| formula | space group | theory | largest harvesting figure [GPa] |
|---|---|---|---|
| LaInWO6 | P312, #149 | ML-DFT (r2SCAN) | 2.5 |
| MgGaPSe | R3m, #160 | ML-DFT (r2SCAN) | 0.3 |
| BiMg2Se3F | P1 | ML-DFT (r2SCAN) | 3.1 |
| KGaO2 | I222, #23 | ML-r2SCAN and HSE06 | 5.2 |
| Li2HgSiO4 | Pmn2_1, #31 | ML-DFT (r2SCAN) | 10.1 |
| SnC | F-43m, #216 | ML-DFT (r2SCAN) | 0.2 |
| SnGd4O7 | Pmn21 | ML-DFT (r2SCAN) | 6.0 |
| Mn4Zr3TiO12 | Cm | ML-DFT (r2SCAN) | 9.7 |
| CdSe | F-43m | ML-r2SCAN+rVV10 and r2SCAN | 0.7 |
| Y2CuFO4 | P-6m2 | ML-DFT (r2SCAN) | 0.3 |
| Y(HCO2)3 | R3m, #160 | ML-DFT (r2SCAN) | 2.1 |
| MnInAlTeSe3 | P1, #1 | ML-r2SCAN+rVV10 and r2SCAN | 0.5 |
| AgTlGeS4 | I-4, #82 | ML-r2SCAN+rVV10 and r2SCAN | 2.6 |
| BaSrMnO4 | I4mm, #107 | ML-r2SCAN+U and HSE06 | 1.3 |
| LuTaO4 | I4_1md, #109 | ML-DFT (r2SCAN) | 0.2 |
| CuMg2InSe4 | I-42m, #121 | ML-r2SCAN+rVV10 and HSE06 | 0.8 |
| Ge4O5N2 | I4cm, #108 | ML-DFT (r2SCAN) | 0.2 |
| ThPdSn | F-43m, #216 | ML-DFT (r2SCAN) | 1.3 |
| InLaS6 | Pm, #6 | ML-r2SCAN+rVV10 and r2SCAN | 1.4 |
| Y2Ga5B3TeO14 | Cmc2_1, #36 | ML-DFT (r2SCAN) | 1.9 |
| RaAs2O6 | P2_12_12_1, #19 | ML-DFT (r2SCAN) | 0.2 |
| Li3Al6O10F | R3m, #160 | ML-DFT (r2SCAN) | 0.7 |
| GeC | F-43m, #216 | ML-DFT (r2SCAN) | 0.0 |
| NaCl | P6_3mc, #186 | ML-DFT (r2SCAN) | 4.3 |